Learned estimates of DFT results for known or invented materials (not calculations):

When Cu4O in C2/m is calculated with ML-r²SCAN, the C13 is 104 GPa.

When HfSc₂Ti₃Nb₁₃Zn₅ in C2, No. 5 is calculated with ML-r²SCAN, the C13 is 100 GPa.

When SrCrNiAs₂ in I-4m2, No. 119 is calculated with ML-r²SCAN, the C13 is 46 GPa.

When LiZn₂InTe₄ in I-42m, No. 121 is calculated with ML-r2SCAN+rVV10, the C13 is 32 GPa.

We ran ML-r²SCAN on Nb2ReC2 in Pnma and found that its C13 is 191 GPa.

We ran ML-r2SCAN+U+rVV10 on TiOCl in Pc and found that its C13 is 22 GPa.

When Ag₄Bi₇As₈ in P2₁/m, No. 11 is calculated with ML-r2SCAN+rVV10, the C13 is 38 GPa.

We ran ML-r²SCAN on CdSr₃Hf₄O₁₂ in Pm, No. 6 and found that its C13 is 114 GPa.

We ran ML-r²SCAN on Si₆MgIn in P-6m2, No. 187 and found that its C13 is 36 GPa.

When AgBi₅Sn in P4/mmm, No. 123 is calculated with ML-r²SCAN, the C13 is 43 GPa.

We ran ML-r2SCAN+rVV10 on Sr₁₂H₇Br₃O in P-1, No. 2 and found that its C13 is 16 GPa.

When Cd₂LaCu₂VO₈ in P4/mmm, No. 123 is calculated with ML-r²SCAN, the C13 is 91 GPa.

We ran ML-r²SCAN on CaRuIn₅ in P4/mmm, No. 123 and found that its C13 is 45 GPa.

When Fe₃CuAl₆ in P4/mmm, No. 123 is calculated with ML-r²SCAN, the C13 is 83 GPa.

When Sr₂La₄Zn₇Sb₃Pd₂ in P-4m2, No. 115 is calculated with ML-r²SCAN, the C13 is 42 GPa.

When Ru2Fe6Mo3 in C2/m is calculated with ML-r²SCAN, the C13 is 145 GPa.

We ran ML-r²SCAN on Ti₆SnC₃ in Amm2, No. 38 and found that its C13 is 83 GPa.

When Li₂Co₂B₂RuC in Pm, No. 6 is calculated with ML-r²SCAN, the C13 is 89 GPa.

When CdZn₂F₆ in P1, No. 1 is calculated with ML-r²SCAN, the C13 is 56 GPa.

We ran ML-r²SCAN on LaCo₂Ta₂ in I4/mmm, No. 139 and found that its C13 is 96 GPa.

We ran ML-r²SCAN on Cu3BaSe4 in I-42m and found that its C13 is 42 GPa.

We ran ML-r2SCAN+rVV10 on C₁₅H₁₁AsOS₂ in Cc, No. 9 and found that its C13 is 7 GPa.

When Sc₂RhAl₃ in P6₃/mmc, No. 194 is calculated with ML-r²SCAN, the C13 is 67 GPa.

When Nd₂Ni₁₂As₇ in P-6, No. 174 is calculated with ML-r²SCAN, the C13 is 115 GPa.